ML-r2SCAN meta-GGA predicts that monoclinic Pr3HfFe12N2 in Pm, no. 6 has an unscreened Drude ħω_p of 1.88 eV.

ML-r2SCAN+rVV10 predicts that orthorhombic C6H12AgV2O8 in Fdd2, no. 43 has a hole effective mass along the c axis of 12.7 mₑ.

ML-r2SCAN meta-GGA predicts that NaBi3O4Br2 in Amm2 has an electron density-of-states effective mass of 0.74 mₑ.

ML-r2SCAN+rVV10 predicts that Sr6InAg3Bi8Sb4Pd in P4mm has an absorption cross section per particle volume (C_abs/V) for a small sphere immersed in water, 700 to 1350 nm of 6.29 μm²/μm³.

ML-r2SCAN+rVV10 gives orthorhombic Zr4AlN2 in Cmcm, no. 63 a smallest principal plasma frequency of 2.15 eV.

ML-r2SCAN+rVV10 shifted to the HSE06 gap predicts that orthorhombic H28Se30S3N2OF2 in Fmm2, no. 42 has a theoretical maximum power conversion efficiency of a 0.5 μm thick solar cell from direct absorption of 14.2 %.

ML-r2SCAN meta-GGA gives rhombohedral cesium hexafluorophosphate (CsPF6) in R-3, no. 148 a vib. free energy (100 K) of 62.2 meV atom⁻¹.

ML-HSE06 hybrid DFT predicts that triclinic ordered NaLuSi0.75Sn0.25O4 in P-1, no. 2 has an index of refraction of 1.72.

ML-r2SCAN meta-GGA predicts that Mg6Ti2N in P-3m1 has an electronic DOS g(E_F) of 0.440 per eV per atom.

ML-r2SCAN meta-GGA gives HfZr3C2 in P2/m an absorption cross section per particle volume (C_abs/V) for a small sphere immersed in water, 700 to 1350 nm of 7.53 μm²/μm³.

ML-r2SCAN meta-GGA predicts that La8Sc9Si12C in P21/c has a colour parameter L* of 73.9.

ML-r2SCAN meta-GGA predicts that tetragonal TiScCu in P4/nmm, no. 129 has an inverse volume compressibility of 97 GPa.

ML-r2SCAN meta-GGA gives monoclinic Fe7Pd3 in C2/m, no. 12 an absorption cross section per particle volume (C_abs/V) for a small sphere immersed in water, 400 to 700 nm of 15.9 μm²/μm³.

ML-r2SCAN with HSE06's shift predicts that amorphous Co65Ta35 oxide (remark: a learned potential made the glass; this method failed a lab check) has a real part of the refractive index at 633 nm of 2.087.

ML-r2SCAN+rVV10 predicts that the Mg(10-11)/V3B2(110) interface has a work function difference (film minus the substrate) of -1.28 eV.

ML-r2SCAN+U gives monoclinic NiP2TeO8 in P21/m, no. 11 a T_MF of 11.6 K.